Estimates, from a fitted model

compound | ML-estimated phonon thermal conductivity [W/(m K)]
Y$_{0.9}$Ho$_{0.1}$ = 3.38
tetragonal MnCo$_{2}$As$_{2}$ (space group I4/mmm, no. 139) = 4.89
LuZn2Bi2 = 2.51
Ba$_{2}$Rh$_{2}$Zn = 1.65
TbTeI = 1.48
VCr$_{2}$S$_{4}$ = 5.6
Li0.04Ag0.96AlSe2 = 0.67
cubic Ta$_{0.81}$Co$_{0.8}$Ni$_{0.2}$Sb (space group F$\bar{4}$3m, no. 216) = 2.51